Please note that all values here are machine-learned estimates of the indicated method's results, not actual calculations or measurements. Some random noise has been added.

Note that the ML-r2SCAN interface segregation energy for one B atom in an interstitial position where Pd2Ga meets Si(110) (remark: an idealized interface) is -2.83 eV.
For Co(0001) on Y2SiO5(-111) (X2 oxyorthosilicate structure) with a sheet density of 1.1e15 S atoms per cm² trapped beneath the film (remark: not checked against measurements), the relaxed work of adhesion expected from ML-r2SCAN is 0.0 J/m2.
What does ML-r2SCAN give for the work of adhesion (energy per area to part the interface into relaxed surfaces, leaving the impurity where the energy is lower) of the Pb(111)/Ta-ended 211 MAX-type Ta2AlC(0001) interface with 8.2 S atoms per square nanometre (remark: not checked against measurements)? 0.2 J/m².
For the interface between TiN(001) and Al-ended V2AlC(0001) (211 MAX structure) containing a sheet density of 1.3e15 P atoms per cm² (remark: not checked against measurements), ML-r2SCAN gives the relaxed work of separation as 1.17 J/m2.
With ML-r2SCAN, the relaxed film-substrate work of separation for the Pt(111)/Ti-ended 211 MAX-type Ti2AlC(0001) boundary decorated with C impurities at 7.1e14 cm⁻² (remark: not checked against measurements) is 3.46 J/m2.
Our ML-HSE06 estimate of the neutral binding energy (referenced to the two isolated neutral defects, positive if pairing is favoured) for a pair of adjacent defects in wurtzite ZnO comprising an extra Ni atom between lattice sites and the P-on-O substitution is 2.37 eV.
System: an interstitial Pd atom at the interface that Ge(001) forms with Nb (bcc) (remark: an idealized interface); functional: ML-r2SCAN; segregation energy (dopant energy at the best interface site minus that inside the semiconductor): about -1.8 eV.
With exchange and correlation described by ML-HSE06, the incremental binding energy (separate cluster and interstitial minus the combined complex, all neutral) for the Hf_i defect attached to a vacancy with two In on neighbouring lattice sites in silicon is about 1.88 eV.
Entry for wurtzite AlN with an extra Sc atom between lattice sites sitting right next to C occupying one N site: ML-HSE06 defect binding energy (pair and separate parts all uncharged, positive means bound) = 5.3 eV.
If ML-HSE06 is used for W occupying one Cd site next to one Cu atom in an interstitial position in zinc-blende CdTe, the resulting binding energy (cost of moving the two defects far apart, all species neutral) is 0.6 eV.
The ML-r2SCAN data give the best-site segregation energy for an interstitial Sc atom placed at the amorphous Sc0.9Al0.1O1.5-on-Si(001) interface (remark: an idealized interface; a learned potential made the glass) as -3.5 eV.
Applied to H substituting for Mo adjacent to the O_Mo substitutional defect in monolayer MoTe2, ML-HSE06 gives the complex binding energy (sum of the two neutral formation energies minus that of the neutral pair) as about 1.2 eV.
The ML-HSE06 number for the cluster binding energy (isolated neutral vacancy and dopants minus the neutral cluster) of a complex of one vacancy and one Ga and three P on adjoining lattice sites in germanium is about 4.82 eV.
Result for W(110) on Nb2O5(111) (B-type pentoxide structure) with 3.0 H atoms per square nanometre between them (remark: not checked against measurements), ML-r2SCAN level, impurity-modified work of separation: 1.14 J/m².
Question: For the 1NN complex of one Cu atom adsorbed on the sheet with the Li_Mo substitutional defect in monolayer MoS2, what is the binding energy (neutral pair relative to its separate neutral parts, positive if bound) in ML-HSE06? Answer: 2.7 eV.
ML-r2SCAN relaxed separation work for In(101) deposited over O at 1.05 monolayer coverage on B-ended Mo2B(001) (CuAl2 structure) (remark: not checked against measurements): 0.36 J/m2.
The neutral binding energy (referenced to the two isolated neutral defects, positive if pairing is favoured) obtained with ML-HSE06 for a defect pair in monoclinic HfO2 with Cr occupying one Hf site next to substitutional W on the Hf site is 1.4 eV.
